ML estimates for possibly hypothetical materials.

We ran ML-r2SCAN+U on a learned potential's paths on F interstitial migration in F2NaO4SV [Pccn, no. 56] (ion charge: -1, path: the easiest) and found that its migration energy barrier is 0.31 eV.
We ran ML-HSE06 on a learned potential's paths on O vacancy (V_O) diffusion in Hf15IO32 [P1, no. 1] (ion charge: -2, path: the easiest) and found that its migration energy barrier is 1.05 eV.
When Sr migration by the vacancy mechanism in Rb2SrV4O12 [P4/nbm] (charge: 3, path: the easiest) is calculated with ML-HSE06 on a learned potential's paths, the migration energy barrier is 2.25 eV.
When Sn vacancy (V_Sn) diffusion in ordered In1.75Ga0.25Sn [C2/m, no. 12] (path: the easiest) is calculated with ML-r2SCAN on a learned potential's paths, the migration energy barrier is 0.54 eV.
We ran ML-HSE06 on a learned potential's paths on Pb interstitial migration in O6PbTa2 [C2/c, no. 15] (ion charge: 2, path: the easiest) and found that its migration energy barrier is 0.86 eV.
When Ge migration by the vacancy mechanism in FeGe2 [Pmmm] (path: the easiest) is calculated with ML-r2SCAN on a learned potential's paths, the migration energy barrier is 0.43 eV.
We ran ML-r2SCAN on a learned potential's paths on Se migration by the vacancy mechanism in YSe2 [P4/nmm] (path: the easiest) and found that its migration energy barrier is 0.50 eV.
When Si migration by the interstitial mechanism in Si [Fd-3m] (path: the easiest) is calculated with ML-r2SCAN on a learned potential's paths, the migration energy barrier is 0.40 eV.